Estimates for ideal, clean interfaces

estimated r2SCAN+rVV10 run on Mg4Nb2O9(0001) (P-3c1) with a C(0001) (P63/mmc) overlayer (remark: this method failed a lab check: work of separation) finished: work of separation = 0.2 J/m²
estimated r2SCAN+rVV10 run on Fm-3m CoO(100) on I4/m Ga2Te5(121) finished: work of separation = 0.7 J/m²
estimated r2SCAN+rVV10 run on I4/mmm NbPd3(001) on R-3m PtCoO2(0001) finished: work of separation = 6.53 J/m²
estimated r2SCAN+rVV10 run on film of Ca(001) on C54-type TiSi2(010) (remark: this method has passed no lab check, and failed one on pairs that react) finished: work of separation = 2.03 J/m²
estimated r2SCAN+rVV10 run on LuRh2(111) (Fd-3m) with a NbN(100) (Fm-3m) overlayer finished: work of separation = 3.03 J/m²
estimated r2SCAN+rVV10 run on MoP(10-10) (P-6m2) with a LaSn3(110) (Pm-3m) overlayer finished: work of separation = 1.94 J/m²
estimated r2SCAN+rVV10 run on P6/mmm CoSn(10-10) on P42/mbc SeO2(100) (remark: this method failed a lab check: work of separation) finished: work of separation = 1.43 J/m²
estimated r2SCAN+rVV10 run on film of Au(111) on Nb2O5(110) (remark: this method failed a lab check: a work of adhesion's change between two substrates) finished: work of separation = 0.68 J/m²
estimated r2SCAN+rVV10 run on NaF(100) (Fm-3m) with a NiTe2(0001) (P-3m1) overlayer (remark: this method failed a lab check: work of separation) finished: work of separation = 0.22 J/m²
estimated r2SCAN+rVV10 run on TiIr3(111) (Pm-3m) with a TbMg(110) (Pm-3m) overlayer finished: work of separation = 3.63 J/m²
estimated r2SCAN+rVV10 run on Sb(01-15) (R-3m) with a Cu3Au(100) (Pm-3m) overlayer finished: work of separation = 1.7 J/m²
estimated r2SCAN+rVV10 run on HfH2(112) (I4/mmm) with a TaP(103) (I41md) overlayer finished: work of separation = 2.76 J/m²